Predictions of a model fitted to DFT (not calculations).

formula  space group  system  method  migration energy ΔE$_{m}$ [eV]
Hf3Ti3Si5Ge5  P-31m  Si migration by the vacancy mechanism, path: the easiest  ML-r²SCAN on a learned potential's paths  0.84
TeAs8Se8S3  Pmn21  As migration by the vacancy mechanism, charge: 1, path: the easiest  ML-HSE06 on a learned potential's paths  0.77
SrTa2O6  Pnma  Sr migration by the vacancy mechanism, charge: 2, path: the easiest  ML-HSE06 on a learned potential's paths  3.40
cadmium indium gold oxide (CdInAu$_{2}$O$_{6}$)  C2/c  O vacancy diffusion, ion charge: -2, path: the easiest  ML-HSE06 on a learned potential's paths  1.01
barium strontium cobalt oxide (BaSr$_{2}$Co$_{6}$O$_{12}$)  Pmmn  Sr interstitial migration, ion charge: 2, path: the easiest  ML-r²SCAN on a learned potential's paths  2.01
CaYCuSe$_{2}$S  Cmcm  Cu interstitial migration, ion charge: 1, path: the easiest  ML-HSE06 on a learned potential's paths  0.32
Al$_{7}$BN$_{8}$  Cm  Al vacancy diffusion, ion charge: 3, path: the easiest  ML-HSE06 on a learned potential's paths  1.88
BaFe2GeSe6  I222  Ge migration by the vacancy mechanism, charge: 2, path: the easiest  ML-r²SCAN+rVV10 on a learned potential's paths  1.08
aluminum ruthenium oxide (Al$_{3}$RuO$_{6}$)  R-3c  Ru vacancy diffusion, ion charge: 2, path: the easiest  ML-HSE06 on a learned potential's paths  2.83
CaLa$_{6}$Mg intermetallic  C2/m  Mg interstitial migration, path: the easiest  ML-r²SCAN on a learned potential's paths  0.32
La3YO6  Ia-3  La migration by the interstitial mechanism, charge: 3, path: the easiest  ML-r²SCAN on a learned potential's paths  1.03
chromium zirconium oxide (CrZr$_{15}$O$_{32}$)  P1  Zr interstitial migration, ion charge: 1, path: the easiest  ML-r²SCAN on a learned potential's paths  2.18
niobium nitride (Nb$_{2}$N)  P4$_{2}$/mnm  N vacancy diffusion, path: the easiest  ML-r²SCAN on a learned potential's paths  2.71
manganese selenide (MnSe)  Pnma  Se vacancy diffusion, ion charge: -2, path: the easiest  ML-HSE06 on a learned potential's paths  1.02
Sm$_{5}$Fe$_{5}$Te$_{3}$Mo$_{2}$O$_{5}$  P-1  Fe interstitial migration, ion charge: 1, path: the easiest  ML-HSE06 on a learned potential's paths  0.89
lanthanum bismuth titanium oxide (La$_{2}$Bi$_{2}$Ti$_{3}$O$_{12}$)  Aea2  O vacancy diffusion, ion charge: -2, path: the easiest  ML-r²SCAN on a learned potential's paths  0.50